Surrogate-model predictions for real and hypothetical materials (not simulated directly):

compound & symmetry & system & method & remark & result \\
\hline
trigonal lead dioxide & P$\bar{3}$m1, #164 & (01$\bar{1}$4) facet & ML-r2SCAN+rVV10 & - & ionization potential 7.75 eV \\
cubic TiRuTe & F$\bar{4}$3m, #216 & temperature: 300 & ML-DFT-r2SCAN & - & mean lattice thermal conductivity with one isotope of each element at 300 K by the Boltzmann equation in r2SCAN 21.6 W/(m K) \\
Th2NiPd & P3m1 & (10-11) surface & ML-DFT-r2SCAN & - & work function 3.13 eV \\
triclinic SrLi$_{6}$Ag$_{2}$Pb$_{3}$S$_{8}$ & P$\bar{1}$, #2 & at 300 K & ML-DFT-r2SCAN & - & isotopically pure lattice thermal conductivity 0.72 W/(m K) \\
monolayer SnO on RuAl(110) & - & - & ML-r2SCAN+rVV10 with HSE06 band edges & this method failed a lab check & electron barrier 1.87 eV \\
CaMg$_{2}$Bi$_{2}$(0001) [P$\bar{3}$m1] contacted by Sn(100) [I4$_{1}$/amd] & - & - & ML-r2SCAN+rVV10 with HSE06 band edges & this method failed a lab check & electron barrier 0.90 eV \\
junction between Al$_{0.25}$Ga$_{0.75}$P$_{0.625}$Sb$_{0.375}$ and HgZnTe (Hg fraction 0.375), strained to Al$_{0.5625}$Ga$_{0.4375}$Sb (001) & - & - & ML-HSE06+SOC & this method failed a lab check & hole barrier from the first layer into the second 0.18 eV \\
P15HfN20 & Cm & - & ML-DFT-r2SCAN & - & shear modulus 64 GPa \\
junction between ZnSTe (Te fraction 0.5) and AlGaAs (Al fraction 0.8125), strained to In$_{0.3125}$Ga$_{0.6875}$As (110) & - & - & ML-HSE06+SOC & this method failed a lab check & electron barrier from the first layer into the second 0.07 eV \\
Pt$_{3}$Re deposited on amorphous Al$_{2}$O$_{3}$ & - & - & ML-DFT-r2SCAN & a learned potential made the glass; this method failed a lab check & effective work function 5.14 eV \\
monoclinic Cs$_{6}$Hg$_{9}$Se$_{4}$S$_{8}$ & P2$_{1}$/c, #14 & - & ML-DFT-HSE06 & - & estimated band gap 2.40 eV \\
orthorhombic LaYGaAl & Amm2, #38 & (102) facet & ML-DFT-r2SCAN & - & work function 3.31 eV \\
triclinic Eu$_{3}$LaO$_{6}$ & P$\bar{1}$, #2 & - & ML-PBEsol+U & without LO-TO splitting & highest zone-center phonon frequency 555 cm⁻¹ \\
trigonal Ca$_{5}$La$_{5}$MgZnAu$_{6}$ & P$\bar{3}$m1, #164 & - & ML-r2SCAN, quasi-harmonic to first order & - & mean linear thermal expansion at 300 K by r2SCAN 15.6 10⁻⁶/K \\
amorphous germanium aluminum oxide (Ge$_{0.77}$Al$_{0.23}$O$_{1.885}$) & - & - & ML-DFT-r2SCAN & a learned potential made the glass & static dielectric constant 6.42 \\
Ca3TeO6 & R-3 & (11-20) surface & ML-DFT-r2SCAN & - & ionization potential 4.72 eV \\
YAlO$_{3}$(110) [Pnma] contacted by Al(111) [Fm$\bar{3}$m], coincidence cell 3 & - & - & ML-r2SCAN+rVV10 with HSE06 band edges & this method failed a lab check & electron barrier 2.65 eV \\
GeS(100) [Pnma] contacted by CuAl(001) [C2/m] & - & - & ML-r2SCAN+rVV10 with HSE06 band edges & this method failed a lab check & electron barrier 0.74 eV \\
In3GaO6 & Pmmn & O vacancy, in the growth that favours it most & ML-r2SCAN with HSE06 band edges & further charges may be stable & formation energy with Fermi level in mid gap -1.50 eV \\
orthorhombic LuYO$_{3}$ & Pnma, #62 & - & ML-r2SCAN+rVV10 & - & shear modulus 76 GPa \\
orthorhombic MgWMo$_{2}$Te$_{6}$ & Imm2, #44 & - & ML-r2SCAN+rVV10 & - & estimated band gap 0.74 eV \\
rhombohedral NiHfO$_{3}$ & R$\bar{3}$, #148 & (0001) facet & ML-DFT-r2SCAN & - & ionization potential 5.49 eV \\
monoclinic K$_{2}$SrP$_{2}$O$_{6}$ & C2/m, #12 & - & ML-DFT-r2SCAN & - & estimated band gap 5.45 eV \\
P2S7 & P21/c & Br on S's site & ML-r2SCAN+rVV10 with HSE06 band edges & further charges may be stable & transition level above valence band (0/-1) 1.80 eV \\